Surrogate-model predictions

The Ca-on-La substitution as a nearest neighbour of a single Hf atom replacing La in hexagonal La2O3 was studied in estimated HSE06, where its binding energy (positive if they attract) (between neutral defects) equals 4.6 eV.

A complex of indium substituting for hafnium and interstitial carbon in monoclinic HfO2 was studied in surrogate HSE06, where its binding energy (positive if they attract) (In_Hf(-1) + C_i(0) → In_Hf–C_i(-1)) equals 0.33 eV.

B on Sn's site next to N on O's site in litharge-type SnO was studied in ML-estimated HSE06, where its binding energy, neutral complex from neutral partners equals 0.99 eV.

Within ML-predicted HSE06, Si on C's site next to a vacancy of Si in 4H-SiC is found to have an energy lowering upon pairing, Si_C(0) + v_Si(0) → Si_C–v_Si(0) of 2.62 eV.

Sn on Ga's site next to interstitial Fe in zinc-blende GaSb was studied in ML-estimated HSE06, where its binding energy of the complex formed via Sn_Ga(+1) + Fe_i(0) → Sn_Ga–Fe_i(+1) equals 0.04 eV.

A complex of the Ba-on-In substitution and one W atom in place of a host Ga atom at nearest-neighbour separation in InGaZnO4 (P2/m) (an ordered alloy) was studied in ML-HSE06, where its neutral binding energy equals 2.54 eV.

A nearest-neighbor pair of Ge on the Zr site and Ag replacing a Zr atom in monoclinic ZrO2 (P21/c) was studied in ML-estimated HSE06, where its binding energy for E_F pinned at the host's own trapped hole's level equals 0.28 eV.

Within ML-estimated HSE06, the first-neighbour pair formed by an extra F atom between lattice sites and the Co_i defect in diamond-cubic Ge (Fd-3m) is found to have an energy released by the reaction Co_i(+1) + F_i(-1) → Co_i–F_i(0) of 0.52 eV.